Surrogate-model predictions

ML-predicted r2SCAN+rVV10 run on Al3Sc(111) coating on TiO2-terminated BaTiO3(001) (remark: this method failed a lab check: a work of adhesion's change between two substrates) finished: ideal work of separation = 1.8 J/m²
ML-predicted r2SCAN+rVV10 run on W(110) coating on corundum-type In2O3(01−12) (remark: this method failed a lab check: a work of adhesion's change between two substrates) finished: ideal work of separation = 3.1 J/m²
ML-predicted r2SCAN+rVV10 run on film of cubic Nb(100) on cubic HfRu(111) finished: ideal work of separation = 4.7 J/m²
ML-predicted r2SCAN+rVV10 run on film of rhombohedral PtTe(0001) on tetragonal CoSn2(110) finished: ideal work of separation = 0.8 J/m²
ML-predicted r2SCAN+rVV10 run on film of cubic NbIr3(110) on rhombohedral LaCuO3(10-14) finished: ideal work of separation = 4.3 J/m²
ML-predicted r2SCAN+rVV10 run on film of cubic MgPd(111) on monoclinic ZrTe3(001) finished: ideal work of separation = 1.4 J/m²
ML-predicted r2SCAN+rVV10 run on film of orthorhombic SiS2(100) on tetragonal KAgO(101) finished: ideal work of separation = 0.2 J/m²
ML-predicted r2SCAN+rVV10 run on film of hexagonal YGa2(10-11) on tetragonal Cr5B3(001) finished: ideal work of separation = 3.6 J/m²
ML-predicted r2SCAN+rVV10 run on film of tetragonal SrS2(001) on orthorhombic BaCeO3(001) finished: ideal work of separation = 1 J/m²
ML-predicted r2SCAN+rVV10 run on film of tetragonal TiSb2(110) on tetragonal NbPd3(112) finished: ideal work of separation = 2.9 J/m²
ML-predicted r2SCAN+rVV10 run on film of trigonal Ti2O(10-10) on cubic SnTe(110) (remark: this method failed a lab check: work of separation) finished: ideal work of separation = 2.5 J/m²
ML-predicted r2SCAN+rVV10 run on F-43m InP(100) on Fm-3m BaO(100) finished: ideal work of separation = 0.8 J/m²
ML-predicted r2SCAN+rVV10 run on film of trigonal HfTe2(0001) on hexagonal MoSe2(0001) (remark: this method failed a lab check: work of separation) finished: ideal work of separation = 0.3 J/m²
ML-predicted r2SCAN+rVV10 run on Ga(010) coating on VC(110) (remark: this method has passed no lab check, and failed one on pairs that react) finished: ideal work of separation = 3 J/m²
ML-predicted r2SCAN+rVV10 run on film of rhombohedral Ni3C(11-23) on orthorhombic BiInO3(010) (remark: this method failed a lab check: work of separation) finished: ideal work of separation = 1.8 J/m²
ML-predicted r2SCAN+rVV10 run on film of cubic TaN(100) on tetragonal MoO2(100) finished: ideal work of separation = 2.2 J/m²
ML-predicted r2SCAN+rVV10 run on film of rhombohedral CuRhO2(01-12) on orthorhombic Mg2SiO4(100) finished: ideal work of separation = 1.5 J/m²
ML-predicted r2SCAN+rVV10 run on film of cubic Ti3AlN(110) on orthorhombic Cr3C2(100) finished: ideal work of separation = 4.9 J/m²
ML-predicted r2SCAN+rVV10 run on film of tetragonal V3B2(201) on hexagonal CaIn2P2(10-10) (remark: this method failed a lab check: work of separation) finished: ideal work of separation = 1.7 J/m²
ML-predicted r2SCAN+rVV10 run on film of orthorhombic IrSi(011) on hexagonal Tc(10-10) finished: ideal work of separation = 4 J/m²
ML-predicted r2SCAN+rVV10 run on Fe(110) coating on NaTaO3(001) (remark: this method failed a lab check: a work of adhesion's change between two substrates) finished: ideal work of separation = 1.4 J/m²
ML-predicted r2SCAN+rVV10 run on I4/mmm In(101) on Pmmn CuTe(001) finished: ideal work of separation = 0.4 J/m²
ML-predicted r2SCAN+rVV10 run on film of cubic V3Ge(111) on rhombohedral RbLuO2(0001) (remark: this method failed a lab check: work of separation) finished: ideal work of separation = 0.4 J/m²
ML-predicted r2SCAN+rVV10 run on film of hexagonal Hf5Si3(10-10) on cubic Rb2Se(110) (remark: this method failed a lab check: work of separation) finished: ideal work of separation = 1.1 J/m²